ML estimates for real and hypothetical materials (not calculations).

HfSn2O6 in Cm, #8 by ML-r²SCAN+rVV10 shifted to the HSE06 gap → birefringence at long wavelengths 0.074
CaSrZnF6 in P-31c, #163 by ML-r²SCAN+U shifted to the HSE06 gap → birefringence at long wavelengths 0.0114
C12H10Ga2O2Zn in P-1 by ML-r²SCAN+rVV10 shifted to the HSE06 gap → birefringence at long wavelengths 0.178
WRu3Te4Se4 in P3m1, #156 by ML-r²SCAN+rVV10 shifted to the HSE06 gap → birefringence at long wavelengths 0.79
Ca2CrTe2W4O18 in P-1 by ML-r²SCAN+U shifted to the HSE06 gap → birefringence at long wavelengths 0.135
N8H18As2 in P21/c, #14 by ML-r²SCAN+rVV10 shifted to the HSE06 gap → birefringence at long wavelengths 0.087
InSb3O9 in Pnma, #62 by ML-r²SCAN shifted to the HSE06 gap → birefringence at long wavelengths 0.039
K2MnZr2Se6 in C2/m by ML-r²SCAN+rVV10 shifted to the HSE06 gap → birefringence at long wavelengths 0.39
praseodymium orthoaluminate (PrAlO3) in Pnma, #62 by ML-r²SCAN shifted to the HSE06 gap → birefringence at long wavelengths 0.0232
InPbF3 in Cmcm, #63 by ML-r²SCAN+rVV10 shifted to the HSE06 gap → birefringence at long wavelengths 0.174
LaCu(SO4)2 in P-3m1, #164 by ML-r²SCAN shifted to the HSE06 gap → birefringence at long wavelengths 0.0176
TlNi(GaO3)2 in R-3 by ML-r²SCAN+U shifted to the HSE06 gap → birefringence at long wavelengths 0.238
LaCdSbO in P4/nmm, #129 by ML-r²SCAN shifted to the HSE06 gap → birefringence at long wavelengths 0.130
K2MnP4O12 in Pnma, #62 by ML-r²SCAN+U shifted to the HSE06 gap → birefringence at long wavelengths 0.0163
Fe3Pa(YO3)4 in P1, #1 by ML-r²SCAN+U shifted to the HSE06 gap → birefringence at long wavelengths 0.080
Li5Se2Br in I4/mcm, #140 by ML-r²SCAN shifted to the HSE06 gap + spin-orbit coupling → birefringence at long wavelengths 0.0080